Surrogate-model predictions

According to estimated r²SCAN+rVV10, Fm-3m DyH2(111) on P6/mmm SrAg5(0001) has an ideal work of separation (W<sub>sep</sub>) of 1.5 J m-2.
At the estimated r²SCAN+rVV10 level, δ-ZnCl<sub>2</sub>(100) covered by cubic TiC(100) (remark: this method failed a lab check: work of separation) shows an ideal work of separation (W<sub>sep</sub>) of 0.7 J m-2.
At the estimated r²SCAN+rVV10 level, hexagonal SrIn<sub>2</sub>P<sub>2</sub>(0001) covered by orthorhombic YGe<sub>3</sub>(001) (remark: this method failed a lab check: work of separation) shows an ideal work of separation (W<sub>sep</sub>) of 2 J m-2.
According to estimated r²SCAN+rVV10, bcc Na(100) covered by fcc Ag(110) has an ideal work of separation (W<sub>sep</sub>) of 1.3 J m-2.